Neural-network predictions for real and hypothetical materials:

bilayer NbI2Te3 by ML-r2SCAN+rVV10 (remark: this method failed a lab check) => interfacial work of separation 0.258 J m-2
Hg3AsSe4I bilayer by ML-r2SCAN+rVV10 (remark: this method failed a lab check) => interfacial work of separation 0.314 J m-2
CuTeBr bilayer by ML-r2SCAN+rVV10 (remark: this method failed a lab check) => interfacial work of separation 0.318 J m-2
As2TaO5(OH) bilayer by ML-r2SCAN+rVV10 (remark: this method failed a lab check) => interfacial work of separation 0.319 J m-2
HfTiSe4 bilayer by ML-r2SCAN+rVV10 (remark: this method failed a lab check) => interfacial work of separation 0.306 J m-2
CrBr3 bilayer by ML-r2SCAN+rVV10 (remark: this method failed a lab check) => interfacial work of separation 0.202 J m-2
CrLi2Se4 bilayer by ML-r2SCAN+rVV10 (remark: this method failed a lab check) => interfacial work of separation 0.308 J m-2
PdS2 bilayer by ML-r2SCAN+rVV10 (remark: this method failed a lab check) => interfacial work of separation 0.400 J m-2